Please note that all values here are machine-learned estimates of the indicated method's results, not actual calculations or measurements. Some random noise has been added.

If you need the interfacial segregation energy for C substituting for Si located at the SiGe (110)/Ti3Rh5 boundary (remark: an idealized interface), estimated r2SCAN meta-GGA gives -0.3 eV.
The estimated r2SCAN meta-GGA functional places the best-site segregation energy for the a-Ti0.8B0.2O1.63N0.18/SiGe (001) heterointerface hosting a substitutional Zn atom (remark: an idealized interface; a learned potential made the glass) at -0.1 eV.
With estimated r2SCAN meta-GGA, the segregation energy (energy change on moving the dopant from inside the semiconductor to its most stable interface site) for a single F interstitial where Er meets Si (110) (remark: an idealized interface) is about -2.9 eV.
The estimated r2SCAN meta-GGA prediction for the segregation energy (final minus initial energy as the dopant leaves the semiconductor interior for the best interface site) of a single Mg atom replacing Si in the interfacial region of CoSi (FeSi type)/SiGe (110) (remark: an idealized interface) is -1.4 eV.
If you need the interface segregation energy (lowest-energy interface site minus semiconductor bulk site) for substitutional Zn at the plane of contact between YGe and Si (110) (remark: an idealized interface), estimated r2SCAN meta-GGA gives -1.84 eV.
For the segregation energy (best interface site versus semiconductor bulk, negative values favour pile-up) for a single S interstitial where W meets Ge (110) (remark: an idealized interface), the estimated r2SCAN meta-GGA value is -4.1 eV.
We consider an interstitial Co atom at the junction of Au2Ga and Ge (001) (remark: an idealized interface), for which the estimated r2SCAN meta-GGA segregation energy (best interface site versus semiconductor bulk, negative values favour pile-up) is -1.7 eV.
The estimated r2SCAN meta-GGA result for the interfacial dopant segregation energy of the Sn_Si substitutional defect at the interface of Pt3Sn on Si (001) (remark: an idealized interface) is -0.3 eV.
The entry for the Fe_i defect at the boundary between Si (001) and a film of TiPt3 (remark: an idealized interface) records the estimated r2SCAN meta-GGA best-site segregation energy (interface minus semiconductor interior) as about -1.13 eV.
